VMn2Fr4Cl10 (R-3c) | ML-r²SCAN+U+rVV10 | CB1–CB2 separation within the CBM spin channel 0.05 eV
Al3O5H (C2/c) | ML-r2SCAN meta-GGA | estimated spin-orbit-corrected direct band-gap energy 6.41 eV
Zr2SrO6 (P6_3/mcm), at 300 K | ML-r2SCAN meta-GGA | lattice thermal conductivity κL for 100 nm grains 3.49 W/m·K
Th2AcNaN4 (Cmcm) | ML-r²SCAN+SOC | SOC-induced valence-band spin splitting 0.00 meV